Neural-network predictions for materials that may not exist (not simulated directly)

ML-r2SCAN+rVV10 predicts that Ag3 La1 Se3 (R-3) has a heat of formation of -0.91 eV atom⁻¹.
ML-r2SCAN+rVV10 predicts that the (010) surface of Sc5Te5As3 (P21) has a surface formation energy of 0.61 J m-2.
ML-HSE06 + SOC predicts that AlAs0.5625Sb0.4375/MgS0.125Se0.75Te0.125 on AlP0.25Sb0.75(001) (remark: this method failed a lab check) has a conduction-band edge of MgS0.125Se0.75Te0.125 above that of AlAs0.5625Sb0.4375 of 0.01 eV.
ML-r²SCAN gives La4Ag3Zn2 (P-3m1) an intraband plasma frequency of 3.06 eV.
ML-r²SCAN gives Ga deposited on diamond(110) an areal energy density of the interface of 3.54 J m-2.
ML-r2SCAN+D3 gives a-Si9As30Sb17Se44 (at.%) (remark: a learned potential made the glass) a predicted E_gap (excl. tail states) of 1.56 eV.
ML-r²SCAN gives zinc molybdate (I4_1/amd) (remark: without LO-TO splitting) a highest optical phonon frequency at Γ of 973 cm⁻¹.
ML-r²SCAN predicts that a dilute Al solute in V (Pm-3n) has an enthalpy of dissolution of the solute from its elemental form of -0.69 eV.
ML-r2SCAN+rVV10 predicts that a dilute Cu dopant in bismuth (R-3m) has an enthalpy of dissolution of the solute from its elemental form of 1.65 eV.
ML-HSE gives BaCaZr6N4O8 (P-1) a predicted bandgap energy of 3.62 eV.
ML-r2SCAN with HSE06 band edges predicts that Au3Cu deposited on CdS(000-1) (remark: this method failed a lab check) has an n-type SBH of 0.51 eV.
ML-r2SCAN+rVV10 gives a-Sn46Sb3Te19Se32 (at.%) (remark: a learned potential made the glass) a density of 5.63 g/cm^3.
an ML model of a learned potential predicts that amorphous La68Se32 oxynitride with 13% N has a density of 5.49 g/cm^3.
an ML model of a learned potential gives a-Ge4As39Se57 (at.%) a density of 4.20 g/cm^3.
ML-r2SCAN with HSE06 band edges predicts that VGe2 on 3C-SiC(110) (remark: this method failed a lab check) has an n-type SBH of 0.53 eV.
ML-r²SCAN predicts that the neutral N vacancy in Ag1 N7 P4 (Pmn2_1) (N-rich conditions) has a defect formation enthalpy ΔH_f of 2.54 eV.